Estimates, from a fitted model

# ML-estimated energy gap [eV]; ML-estimated coefficient of thermal conductivity [W/(m K)]; ML-estimated volume per atom V₀ [Å³]
MgTi₂(AsO₅)₂ = 3.24 3.2 12.02
K₂SiSe₃ = 2.75 0.9 30.7
KLa0.01Ce0.99F4 (Pnma) = 4.75 1.9 15.63
Y₄Si₁.₉Ge₀.₁S₃O₇ = 3.60 2.8 14.59
Zn₀.₅Pd₀.₅I₂O₆ = 1.91 1.6 14.90
K₂CdAs(OH)O₃ = 3.94 1.1 15.91
Cs₃Bi₀.₂Sb₁.₈I₉ = 1.94 0.26 46.2
Zn₀.₆Mg₀.₄F₂ = 9.01 6.4 11.27